The following values are all machine-learning estimates of the named functional's results, rather than calculations or measurements. Some random noise has been added.

ML-estimated HSE06 | C occupying one O site and Ag occupying one Ge site in adjacent positions in the quartz-type GeO2 lattice | neutral-state binding energy | 1.7 eV
[ML-estimated r2SCAN+rVV10] The work of separation for the Co(0001)/rock salt-type TaN(110) interface after the addition of 2.8 atoms/nm² of Mg (remark: this method has passed no lab check, and failed one on pairs that react) is 3.1 J/m².
Density functional theory with ML-estimated r2SCAN+rVV10 puts the relaxed work of separation (impurity left on the energetically preferred surface) for a film of Cu(001) on N-ended tungsten carbide-type TaN(10-12) with H at 11.0 atoms per nm² at the interface (remark: this method has passed no lab check, and failed one on pairs that react) at 1.34 J/m².
For the segregation energy (final minus initial energy as the dopant leaves the semiconductor interior for the best interface site) for Sn at a site normally held by Si at the boundary between SiGe(001) and a film of EuSi2 (ThSi2 type) (remark: an idealized interface), the ML-estimated r2SCAN value is -0.4 eV.
Within ML-estimated r2SCAN, the film-substrate work of separation (including relaxation, with the impurity remaining on the surface where it is more stable) for the Mg(0001)/rock salt-type LiF(110) boundary decorated with 5.1 atoms/nm² of Mn (remark: not checked against measurements) comes to about 0.96 J/m².
For the binding energy of interstitial Ti paired with one C atom in an interstitial position at nearest-neighbour distance in germanium (remark: all defects neutral), ML-estimated HSE06 yields 2.3 eV.
Density functional theory with ML-estimated HSE06 puts the binding energy for the Hf_Ge substitutional defect paired with Cd at a site normally held by Si at nearest-neighbour distance in SiGe, ordered as zinc blende (the real alloy is random) (remark: all defects neutral) at 0.69 eV.
Density functional theory with ML-estimated r2SCAN+rVV10 puts the film-substrate work of separation (including relaxation, with the impurity remaining on the surface where it is more stable) for the Pd(111)-on-polar orthorhombic hafnia-type ZrO2(210) interface carrying 4.3e14 atoms/cm² of Mg (remark: this method failed a lab check: a work of adhesion's change between two substrates) at 2.4 J/m².
Density functional theory with ML-estimated HSE06 puts the neutral binding energy (referenced to the two isolated neutral defects, positive if pairing is favoured) for the Cd_Si substitutional defect immediately neighbouring one vanadium atom in an interstitial position in SiGe, ordered as zinc blende (the real alloy is random) at 1.89 eV.
Property: trapping energy (energy released when the neutral cluster binds one more neutral interstitial); system: the complex formed when Nb at an interstitial site joins a complex of one vacancy and one In on adjoining lattice sites in Si (Fd-3m); ML-estimated HSE06 value: about 2.3 eV.
